Every entry in this file is a machine-learned estimate of what the listed functional would return, not a calculated or measured result. Some random noise has been added.

The estimated r²SCAN+rVV10 prediction for the relaxed film-substrate work of separation of a layer of TiN (001) on a substrate of TaN (001) (rock salt type) with sulfur at an areal density of 10.4 nm^-2 sandwiched between them (remark: this method has passed no lab check, and failed one on pairs that react) is 2.0 J/m².
Estimated DFT (r2SCAN) puts the relaxed separation energy per unit area for Ag (111)/X1 oxyorthosilicate-structured La2SiO5 (-101) with 8.3 atoms/nm² of sulfur between film and substrate (remark: not checked against measurements) at 0.2 J/m².
The work of separation after relaxation obtained with estimated DFT (r2SCAN) for the Cd (0001)-on-ZrO2 (111) (baddeleyite type) interface carrying 12.1 atoms/nm² of boron (remark: not checked against measurements) is 0.6 J/m².
The value we adopt for the estimated r²SCAN+rVV10 film-substrate work of separation (including relaxation, with the impurity remaining on the surface where it is more stable) of TiN (001) on molybdenum disilicide-structured WSi2 (001) with a sheet density of 1.2e15 chlorine atoms per cm² where the two meet (remark: this method has passed no lab check, and failed one on pairs that react) is 2.6 J/m².
